Rough figures, taken from calculations and perturbed at random.

At the approximate r2SCAN+rVV10 level, the work of separation per unit area for cubic GeTe(100) on a hexagonal GaS(0001) substrate is 0.4 J m-2.
If you need the E(Si site, 2nd Si₀.₇₅Ge₀.₂₅ atomic layer) − E(main interface site) for Al in place of Ge or Si at the interface of Si0.75Ge0.25 on Si(110) (1.19×10¹⁴ per cm²) (remark: the alloy is an ordered stand-in), approximate r²SCAN gives 0.0 eV.
Using approximate HSE06, we find that the binding energy E_b for neutral defects (isolated defects minus complex) for a nearest-neighbor Ti_Si–Cl_C pair in 4H-carborundum is 0.94 eV.
The trap depth E_c − E_t (0/2+) that approximate HSE06 assigns to a nearest-neighbor Hᵢ–In_Zn pair in zinc monoxide is about 0.6 eV.
Going by approximate r²SCAN, the change in ΔE_v and ΔE_c (Si₀.₅Ge₀.₅ − Si) for interstitial oxygen at the interface of Si₀.₅Ge₀.₅ grown on (111)-oriented silicon (areal density 0.65 × 10¹⁴ cm⁻²) (remark: the alloy is an ordered stand-in) should be about -0.03 eV.
Going by approximate HSE06, the metastable trap depth E_c − E_t (3+/4+) for N on O's site next to Ti on Hf's site in HfZrO4 (Pc, an ordered alloy) should be about 4.90 eV.
This section concerns aluminum substituted for gallium or indium at the interface between In₀.₅Ga₀.₅P and the GaAs(001) substrate (areal density 0.78 × 10¹⁴ cm⁻²), whose interfacial segregation energy relative to bulk GaAs in approximate r²SCAN is about -0.12 eV.
The approximate r²SCAN functional places the 3D migration energy E_m (upper bound) for migration of the Ni interstitial in rhombohedral lithium metatantalate (q=0) at about 1.1 eV.
If approximate HSE06 is used for a nearest-neighbor Va_C–F_C pair in 4H-carborundum, the resulting binding energy E_b for (F_C-Va_C)⁺ formed from F_C⁺ + Va_C⁰ (isolated defects minus complex) is 1.94 eV.
Within approximate r2SCAN+rVV10, the W_ad (unrelaxed) for monolayer ZrNCl on Re(10-10) comes to about 0.45 J m-2.
For reference, the approximate HSE06 metastable trap depth E_c − E_t (5+/6+) for a nearest-neighbor Va_O–N_O pair in hafnium(IV) silicate (I4₁/amd) (remark: the host may rearrange around N_O–v_O(+6); N_O–v_O(+6) may not be converged) is about 6.21 eV.
[approximate r2SCAN+rVV10 with HSE06 band edges] The VBM of PtTe₂ relative to SrFI for a vertical SrFI/PtTe₂ heterostructure of monolayers (remark: this method failed a lab check: barrier for holes) is about 2.7 eV.
When a cubic Lu₂O₃(100)/cubic TbN(100) stack (remark: 4f levels left out) is treated with approximate r2SCAN+rVV10 with HSE06 band edges, the CBM of Lu₂O₃ relative to TbN is 2.3 eV.
Note on the Σ5(310) boundary of molybdenum with its compressed atomic site left vacant: ΔE_seg per defect with approximate r2SCAN (Ansatz, on a learned potential's structure, grain ang: 20, mesh ang: 45, relaxed ang: 14) is about -3.56 eV.
